# Estimates from a network trained on simulations for materials that may not exist (not simulated directly)

* NaLi2ScP2 in P-3m1: ML-DFT (r2SCAN) predicted band gap E_g 0.52 eV
* Ba2Zn2As2S in R-3m, neutral missing sulfur atom, S-rich: ML-r²SCAN+rVV10 defect formation energy 4.90 eV
* IrPd7Bi2Sc6 in P-3m1, (0001) face: an ML model of the study of adsorption in HSE06 (starting from r²SCAN's structures) E_ads(H) from HSE06 -0.31 eV
* Na4CdGeIr2O10 in R-3: ML-DFT (r2SCAN) G 45.0 GPa